Estimates, from a fitted model

ML-estimated volume per atom [Å³]:
Co₇Ir: 11.56
Sr₂Zn₂GaF₁₁: 13.20
TlBi₅S₈: 25.8
Ni4CuGa2S6F4 (Cmce): 15.17
CsTi4H4BrO10: 13.00
Si₂PbAu₂: 19.81
TbCu₃Ni₄Se₁₂: 18.87
RbHf₆I₁₄: 34.8